Estimated by a model fitted to DFT

According to ML-estimated HSE, the oxygen self-interstitial adjacent to potassium at an interstitial site in monoclinic ZrO2 (No. 14) (remark: shallow levels aren't counted) has an ε(2+/+) − Ev of 0.71 eV. At the ML-HSE level, tellurium on the oxygen site adjacent to molybdenum on the gallium site in beta-Ga2O3 (No. 12) (remark: shallow levels aren't counted) shows an ε(+/0) − Ev of 3.1 eV. At the ML-predicted HSE level, phosphorus on the oxygen site adjacent to lutetium on the hafnium site in monoclinic HfO2 (No. 14) (remark: shallow levels aren't counted) shows an ε(2+/+) − Ev of 2.64 eV. According to ML-HSE, chlorine on the sulfur site adjacent to aluminum on the molybdenum site in 2H-MoS2 (remark: shallow levels aren't counted) has an ε(0/-) − Ev of 0.03 eV. At the ML-predicted HSE level, sodium at an interstitial site adjacent to nitrogen on the oxygen site in A-La2O3 (remark: shallow levels aren't counted) shows an ε(6+/5+) − Ev of 1.13 eV. According to estimated HSE, S on O's site next to interstitial H in rutile SnO2 (P42/mnm) (remark: shallow levels aren't counted) has an ε(7+/5+) − Ev of 0.31 eV. According to estimated HSE, Ag on Si's site next to Zr on Si's site in zinc-blende SiGe (F-43m) (an ordered alloy) (remark: shallow levels aren't counted) has an ε(0/-) − Ev of 0.39 eV. According to ML-estimated HSE, zirconium on the silicon site adjacent to phosphorus on the silicon site in β-Si3N4 (remark: shallow levels aren't counted) has an ε(+/-) − Ev of 3.65 eV.